Estimated by a model fitted to DFT

Calculations on a complex of a C atom occupying a Si site and Zn at a C site in 3C-SiC with surrogate HSE06 (remark: shallow levels aren't counted) yield a transition level above valence band (0/-1) of 1.2 eV.
With ML-HSE06, we obtain for Zr on Hf's site next to interstitial H in m-HfO2 (remark: shallow levels aren't counted) a transition level above valence band (+1/-1) of 4 eV.